FeP4Si4 (P1, No. 1), P_i by ML-DD-RSH-CAM (remark: further charges may be stable) -> charge-state transition level (+/0) referenced to the VBM 1.07 eV
Cu65Fe12Sb23 glass by ML-r2SCAN meta-GGA (remark: a learned potential made the glass) -> mass density (ρ) 8.16 g/cc
Ba3YBi2O9 (P-3m1) by ML-r2SCAN meta-GGA -> unscreened plasma frequency 2.00 eV
Mg2C (dimagnesium carbide) (P-3m1, No. 164), (0001) slab by ML-RPBE -> RPBE ΔE_ads(*N) -0.19 eV
FeMn2O6Sb (R3, No. 146) by ML-r2SCAN+U (remark: without LO-TO splitting) -> ω_max(Γ) 672 cm⁻¹
interface between RhTe and BAs (001) by ML-r2SCAN meta-GGA -> specific interfacial energy 0.38 J/m²
β-Al1.5In0.5O3/β-Al1.25In0.25Ga0.5O3 on β-Ga2O3(001) by an ML model of a dielectric-dependent hybrid + spin-orbit coupling (remark: this method failed a lab check) -> conduction band offset (β-Al1.25In0.25Ga0.5O3 relative to β-Al1.5In0.5O3) -0.15 eV
As14Ca31Sb2Te7 (P1, No. 1), absolute temperature 300 K by ML-r2SCAN+rVV10 -> lattice thermal conductivity κl in the absence of isotopic disorder 1.33 W/m-K